Surrogate-model predictions

crystal  symmetry  system  functional  result
Ge  Fd-3m  Ni interstitial [+1], diamond-cubic  surrogate HSE06  migration barrier 0.15 eV
CdTe  F-43m  -1 state of Nb on the Cd site paired with a Cd vacancy, zinc-blende  ML-r2SCAN  long-range migration barrier 1.41 eV
In2O3  Ia-3  P interstitial [+3], bixbyite  estimated r2SCAN  long-range migration barrier 1.61 eV
monoclinic ZrO2  -  Mo in interstitial configuration [+1]  ML-estimated r2SCAN  kinetic barrier to long-range diffusion 2.66 eV
AlN  P63mc  Co on interstitial sites, q = +2, wurtzite  surrogate r2SCAN  rate-limiting migration barrier 1.59 eV
bixbyite Sc2O3  -  0 state of Pd(i)  ML-predicted r2SCAN  migration barrier 0.91 eV
ZnO  -  Fe interstitial with charge 0, wurtzite  ML-estimated HSE06  energy barrier for diffusion (excluding formation) 0.69 eV
θ-Al2O3  -  +1 state of interstitial W atoms  ML-estimated HSE06  diffusion barrier 0.9 eV
AlAs  F-43m  migration of interstitial He, zinc-blende, charge 0  ML-predicted r2SCAN  kinetic barrier to long-range diffusion 0.85 eV
SnO2  -  Fe interstitial [+4], rutile  ML-predicted r2SCAN  kinetic barrier to long-range diffusion 1.18 eV
Y2O3  Ia-3  N(i), q = +3, bixbyite  estimated r2SCAN  kinetic barrier to long-range diffusion 1.34 eV
SiC  -  Bi_C–V_C pair in the 0 charge state, 4H  surrogate r2SCAN  migration barrier 5.11 eV
MgO  Fm-3m  +3 state of interstitial Co atoms, rock-salt  ML-predicted r2SCAN  diffusion barrier 0.98 eV
monoclinic HfO2  -  interstitial Ni atoms with charge +3  ML-predicted r2SCAN  migration barrier 3.42 eV
ZnTe  -  diffusing W interstitials [+6], zinc-blende  ML-estimated r2SCAN  long-range migration barrier 1.75 eV
crystalline InGaZnO4, with Ga and Zn ordered in rows  -  interstitial Ta atom carrying total charge +3  ML-r2SCAN  migration barrier 1.15 eV
Hf0.5Zr0.5O2 in hafnia's polar orthorhombic form, with Hf and Zr in alternate (001) planes  -  interstitial N atom in the -1 charge state  ML-predicted HSE06  migration barrier 1.11 eV
zinc-blende GaP  -  Be_i(+2)  surrogate r2SCAN  hopping barrier for long-range diffusion 0.81 eV
HfSiO4  I41/amd  gold migration by the interstitial mechanism, zircon-type, charge 0  ML-predicted r2SCAN  migration barrier 0.25 eV
ZnSe  F-43m  interstitial Ta atoms in the 0 charge state, zinc-blende  ML-HSE06  migration barrier 1.3 eV
GaN  -  Mn_i^+1, wurtzite  estimated HSE06  migration energy 1.63 eV
BeO  -  interstitial Cu [+2], wurtzite  estimated r2SCAN  migration energy 0.95 eV
C54 TiSi2  -  O_Si–V_Si complex  ML-estimated r2SCAN  kinetic barrier to long-range diffusion 1.05 eV
Ga2O3  C2/m  interstitial Pd diffusion, β-phase, charge +4  surrogate r2SCAN  kinetic barrier to long-range diffusion 1.38 eV
GaAs  F-43m  vacancy-mediated tellurium diffusion, zinc-blende, on As's site, paired with a vacancy of As, charge -4  ML-predicted HSE06  hopping barrier for long-range diffusion 3.26 eV
Si2N2O  -  0 state of Mo_int, orthorhombic  surrogate r2SCAN  migration enthalpy 0.65 eV